* hexagonal Co(0001) with a cubic LaSb(100) overlayer: ML-r²SCAN+rVV10 (remark: this method failed a lab check) ideal work of separation 2.03 J m⁻²
* orthorhombic HfSi (Cmcm): ML-r2SCAN meta-GGA bare plasma frequency ωpl 3.75 eV
* hexagonal Na2BaSiO4 (P6_3/mmc): ML-G0W0 with spin-orbit coupling predicted band gap 6.19 eV
* monoclinic Sn2OS (P2_1/c): ML-HSE06 hybrid DFT predicted band gap 1.53 eV